A fitted model's guesses for real and hypothetical materials (not calculations)

Task: estimate the ML-r2SCAN result for a crystalline HfZrN2 gate on a-ZrO2 (remark: a learned potential made the glass).
Answer: work per unit area to separate the interface without relaxation 2.41 J m-2

Task: estimate the ML-r2SCAN result for a La3Si gate on a-HfO2, interfacial oxygen 7 nm⁻² (remark: a learned potential made the glass).
Answer: work per unit area to separate the interface without relaxation 3.38 J m-2

Task: estimate the ML-r2SCAN result for Al3Ni on amorphous Al2O3 (remark: a learned potential made the glass).
Answer: work per unit area to separate the interface without relaxation 1.49 J m-2

Q: What does ML-r2SCAN give for a crystalline Mo3NiN4 gate on a-HfO2 (remark: a learned potential made the glass)?
A: The work per unit area to separate the interface without relaxation is 2.07 J m-2.

Q: What does ML-r2SCAN give for a Hf3Au gate on a-Al2O3 (remark: a learned potential made the glass)?
A: The work per unit area to separate the interface without relaxation is 3.16 J m-2.

Q: What does ML-r2SCAN give for a crystalline Be gate on a-HfSiO4 (remark: a learned potential made the glass)?
A: The work per unit area to separate the interface without relaxation is 1.38 J m-2.

Task: estimate the ML-r2SCAN result for a Pd3Hf gate on a-HfO2, interfacial oxygen 7 nm⁻² (remark: a learned potential made the glass).
Answer: work per unit area to separate the interface without relaxation 3.92 J m-2

Q: What does ML-r2SCAN give for a crystalline CrMo gate on a-HfO2 (remark: a learned potential made the glass)?
A: The work per unit area to separate the interface without relaxation is 2.71 J m-2.